# Machine-learning estimates for materials that may not exist (not calculations)

Task: estimate the ML-r2SCAN result for tetragonal Sc2Au3Ti [P4/mmm].
Answer: imaginary part of the dielectric constant due to interband transitions at 1 eV 21.1

Q: What does ML-r2SCAN give for hexagonal W10Al5Nb12Hf6 [P63/mcm]?
A: The imaginary part of the dielectric constant due to interband transitions at 1 eV is 48.5.

Q: What does ML-r2SCAN give for Y2CaZn3 [P4/mmm]?
A: The imaginary part of the dielectric constant due to interband transitions at 1 eV is 16.1.

Q: What does ML-r2SCAN give for TaNbInAl [F-43m]?
A: The imaginary part of the dielectric constant due to interband transitions at 1 eV is 42.3.

Task: estimate the ML-r²SCAN+rVV10 result for rhombohedral Sn3Y8SeS4 [R-3m].
Answer: imaginary part of the dielectric constant due to interband transitions at 1 eV 12.5

Q: What does ML-r2SCAN give for cubic Pd5Y8 [Pm-3m]?
A: The imaginary part of the dielectric constant due to interband transitions at 1 eV is 34.2.

Q: What does ML-r2SCAN give for hexagonal Ga9Mo2Sr [P6/mmm]?
A: The imaginary part of the dielectric constant due to interband transitions at 1 eV is 20.9.

Q: What does ML-r2SCAN give for cubic Sn3Ni7Cu3Te6Se7 [Fm-3m]?
A: The imaginary part of the dielectric constant due to interband transitions at 1 eV is 19.7.

Task: estimate the ML-r2SCAN result for tetragonal PbAg2La2 [P4/mbm].
Answer: imaginary part of the dielectric constant due to interband transitions at 1 eV 33.9

Task: estimate the ML-r2SCAN result for tetragonal SnCu2Sr5 [I4/mcm].
Answer: imaginary part of the dielectric constant due to interband transitions at 1 eV 23.6

Q: What does ML-r2SCAN give for tetragonal Co3Cr2ZnAs2C2 [P4/mmm]?
A: The imaginary part of the dielectric constant due to interband transitions at 1 eV is 30.4.

Q: What does ML-r2SCAN give for Sr3O2F [Immm]?
A: The imaginary part of the dielectric constant due to interband transitions at 1 eV is 0.441.

Q: What does ML-r2SCAN give for tetragonal Ga2YAg2 [P4/mbm]?
A: The imaginary part of the dielectric constant due to interband transitions at 1 eV is 34.5.

Q: What does ML-r2SCAN give for tetragonal PdPt2V2 [P4/mbm]?
A: The imaginary part of the dielectric constant due to interband transitions at 1 eV is 46.7.

Task: estimate the ML-r2SCAN result for NbMoMn2P4 [P-6m2].
Answer: imaginary part of the dielectric constant due to interband transitions at 1 eV 28.7

Task: estimate the ML-r2SCAN result for tetragonal GaPtRhRu [I-4m2].
Answer: imaginary part of the dielectric constant due to interband transitions at 1 eV 48.0

Task: estimate the ML-r2SCAN result for PtAgZn2 [I-4m2].
Answer: imaginary part of the dielectric constant due to interband transitions at 1 eV 27.2

Q: What does ML-r2SCAN give for tetragonal Rh4Sc2Sb3As [P-4m2]?
A: The imaginary part of the dielectric constant due to interband transitions at 1 eV is 26.3.

Q: What does ML-r2SCAN give for hexagonal GaWMoC [P63mc]?
A: The imaginary part of the dielectric constant due to interband transitions at 1 eV is 34.9.

Task: estimate the ML-r2SCAN result for cubic Ga4LaCa4Ba [Fm-3m].
Answer: imaginary part of the dielectric constant due to interband transitions at 1 eV 26.5

Q: What does ML-r2SCAN give for monoclinic Sn2PdLaCa [C2/m]?
A: The imaginary part of the dielectric constant due to interband transitions at 1 eV is 18.9.

Task: estimate the ML-r2SCAN result for monoclinic Pd2Nb26Be39Ta3 [C2/c].
Answer: imaginary part of the dielectric constant due to interband transitions at 1 eV 49.5

Q: What does ML-r2SCAN give for CuZnAl [P-6m2]?
A: The imaginary part of the dielectric constant due to interband transitions at 1 eV is 48.5.

Q: What does ML-r2SCAN give for TaW4Si10 [I4/mmm]?
A: The imaginary part of the dielectric constant due to interband transitions at 1 eV is 8.8.